crystal & symmetry & theory & shear modulus [GPa] \\
\hline
Y$_2$TiPt$_2$In$_3$ & Amm2 & ML-DFT (r2SCAN) & 46.9 \\
Mo20FeSi42 & P2 & ML-DFT (r2SCAN) & 167 \\
ZrCuAu$_2$ & Pmmn & ML-DFT (r2SCAN) & 41.5 \\
WCuIrZn & I$\bar{4}$m2 & ML-DFT (r2SCAN) & 78 \\
Ba$_5$SbF$_6$ & C2/m & ML-DFT (r2SCAN) & 18.1 \\
LaOsP$_3$ & I4mm & ML-DFT (PBEsol) & 69 \\
Sc16Te3P8Se4S & Pmc21 & ML-DFT (r2SCAN) & 58 \\
Bi$_2$CaNi$_7$Sn$_2$ & Ama2 & ML-DFT (r2SCAN) & 43.0 \\